# Surrogate-model predictions for real and hypothetical materials (not first-principles results)

| Compound | Symmetry | Functional | Remark | Predicted Eg [eV] |
|---|---|---|---|---|
| AlZrHfNd | P-4 | ML-r2SCAN | 4f levels left out | 0.00 |
| Cu₅Rh₅La₂ | Cmmm | ML-r2SCAN | - | 0.00 |
| Pd₄Ag₂In₂Mg₃Ca₄ | R3m | ML-r2SCAN | - | 0.00 |
| GeSb₂As₂PdO₈ | P2₁/m | ML-r2SCAN | - | 1.82 |
| vanadium monoboride (VB) | Fm-3m | ML-r2SCAN | - | 0.00 |
| PdZr₆Ge₂ | P-62m | ML-r2SCAN | - | 0.00 |
| Sn₂₂H₁₈CoAs₂O₁₀ | C2 | ML-r²SCAN+rVV10 | - | 0.71 |
| Cd₃Ti₃Li₂RbAs₆ | I4mm | ML-r2SCAN | - | 0.00 |
| Al₇Be₄BO₁₆ | P1 | ML-r2SCAN | - | 7.13 |
| V₂Ti₃Tb₂La₄O₁₈ | P4₂/mnm | ML-r²SCAN+U | 4f levels left out | 1.02 |
| Sn₅Ca₇Sr₆N₄ | P4/mmm | ML-r2SCAN | - | 0.00 |
| ScBi₂SrO₆ | R3 | ML-r2SCAN | - | 0.08 |
| CaLaY2Co | P4/mmm | ML-r2SCAN | - | 0.00 |
| Sn₃HfK₈Te₁₂ | Pm | ML-r²SCAN+rVV10 | - | 1.10 |
| Mn₈WNb₃ | P3m1 | ML-r2SCAN | - | 0.00 |
| Mo₃Al₄Ti₉Zr₂ | Fm-3m | ML-r2SCAN | - | 0.00 |
| CePbBa₂O₆ | R-3 | ML-r2SCAN | - | 2.48 |
| Co₂Fe₄CeCaAs₆ | R3c | ML-r2SCAN | - | 0.00 |
| Mo₆SbS₁₂ | R-3 | ML-r2SCAN | - | 0.00 |
| SnPt₂Ag₂ | P-3m1 | ML-r2SCAN | - | 0.00 |
| AgLa₃O | Cmcm | ML-r2SCAN | - | 0.00 |
| Ba2MoO5 | P4mm | ML-r2SCAN | - | 2.61 |
| Nb₃ZnS₆ | P6₃22 | ML-r2SCAN | - | 0.00 |
| BaY2TiO6 | Pnma | ML-r2SCAN | - | 3.83 |